Surrogate-model predictions for real and hypothetical materials.

[ML-HSE06 with spin–orbit coupling] Si0.46875Ge0.5Sn0.03125–Si0.3125Ge0.625Sn0.0625 heterointerface (substrate: Si(001)) (remark: this method failed a lab check): valence band offset ΔEv (positive if lower in Si0.3125Ge0.625Sn0.0625) = -0.24 eV
[ML-r2SCAN+rVV10] amorphous C70N7Ti23 (density 2.896 g/cm³) (remark: a learned potential made the glass): energy of formation ΔEf = 0.12 eV per atom
[ML-r2SCAN+rVV10] (10-17)-oriented CeThTe2 surface [R-3m, #166]: work function = 3.02 eV
[ML-r2SCAN with HSE06's shift] amorphous Zr0.37La0.26Hf0.22Si0.15OxNy (N/(N+O) = 0.5) (remark: a learned potential made the glass; this method failed a lab check): predicted Tauc band gap = 3.26 eV
[ML-r2SCAN+rVV10] amorphous Ge31Se57W12 (remark: a learned potential made the glass): E = 24.6 GPa
[ML-r²SCAN] Tc-doped Ru at 800 K: free energy of grain boundary segregation = -0.10 eV
[ML-r2SCAN+rVV10] amorphous Si0.57Sr0.33Ba0.1O1.57 (remark: a learned potential made the glass): E = 61 GPa
[ML-r2SCAN+rVV10] I41/amd YSi2(001) on P63/mmc MoTe2(0001) (remark: this method failed a lab check): ideal work of separation = 0.41 J/m²
[ML-HSE06 with spin–orbit coupling] GaAs0.125Sb0.875/Al0.4375Ga0.5625As0.25Sb0.75 on GaSb(110) (remark: this method failed a lab check): conduction band offset ΔEc (positive if lower in GaAs0.125Sb0.875) = 0.27 eV
[ML-DD-RSH-CAM] Bi2S3 [P-3c1, #165], substitutional vanadium impurity at the Bi site (remark: further charges may be stable): acceptor ionization energy (0/−1) = 1.01 eV
[ML-r²SCAN] CsSbF4 [Cmcm, #63]: electron effective mass m* = 1.23 m0
[ML-r²SCAN] amorphous B45Ir55 (remark: a learned potential made the glass): mass density = 14.82 g/cm3
[ML-GGA-PBEsol] LuN [P-6m2, #187]: bulk modulus = 166 GPa
[ML-r²SCAN] K2Y4Cu4Se9 [P-1, #2]: high-frequency dielectric constant ε∞ (r2SCAN) = 7.10
[ML-r2SCAN+rVV10] In52Sb24Ta24 glass (remark: a learned potential made the glass): energy of formation ΔEf = 0.14 eV per atom
[ML-r2SCAN+rVV10 with HSE06 band edges] P6/mmm CoSn(10-10) on C2/m As2Te3(100) (remark: this method failed a lab check): electron barrier height = 0.28 eV
[ML-r²SCAN] (001)-oriented Y6C2N surface [C2/m, #12]: work function = 3.71 eV
[ML-RPBE] VCo3Cu5Mo2Rh19 [P422], (110) surface: DFT (RPBE) adsorption energy for S* = -2.13 eV
[ML-r²SCAN] Ba7SrY7Ir [P2/c]: shear modulus of elasticity = 9.3 GPa
[ML-r²SCAN] (132)-oriented ordered Hg0.2Zn0.8Te surface [I-4, #82]: γ_surf = 0.29 J/m²
[an ML model of the study of a defect (r2SCAN, against HSE06's band edges)] CaSiO3 [C2/c], interstitial Zn (remark: further charges may be stable): E_f(defect) at EF = (EV + EC)/2 for the most favorable chemical potentials = 1.53 eV
[ML-r2SCAN+rVV10] Pt3Sn(111) on NiSi(111) (MnP structure) (remark: this method failed a lab check): ideal work of separation = 3.17 J/m²
[ML-r2SCAN+rVV10] GePdSe [Pnna, #52], Pd_Ge + Ge_Pd antisite pair, charge: 0: antisite pair formation energy (nearby sites) = 2.40 eV
[ML-r2SCAN with HSE06 band edges] ScGa/c-BN(001) Schottky junction (remark: this method failed a lab check): electron barrier height = 3.18 eV
[ML-r2SCAN+rVV10 with HSE06 band edges] Pt3Sn(111) coating on wurtzite-structured ZnO(10−10): electron barrier height = 0.49 eV
[ML-r²SCAN] VMo5B4 [P-1, #2]: plasma frequency = 4.51 eV
[ML-r2SCAN+rVV10 with HSE06 band edges] 1L SnS2 on an Al(110) electrode (remark: this method failed a lab check): electron barrier height = 0.89 eV
[ML-HSE] CsBaF3 [P1, #1]: optical permittivity ε_opt = 2.11
[ML-HSE] Ga21Si2As21 [P1], Ge on As's site (remark: further charges may be stable): (+1/0) defect level above the top of the valence band = 0.01 eV
[ML-r²SCAN] Sr2La4Hf2AlPO16 [P-1, #2], at 300 K: phonon thermal conductivity of the isotopically pure crystal = 2.36 W m⁻¹ K⁻¹
[ML-r2SCAN+rVV10 with HSE06 band edges] Fdd2 Y3Ge5(011) on R-3m SmSI(0001) (remark: this method failed a lab check; 4f levels left out): electron barrier height = 0.39 eV
[ML-GGA-PBEsol] (11-22)-oriented Ta6GeRh2 surface [P-31m, #162]: γ_surf = 2.65 J/m²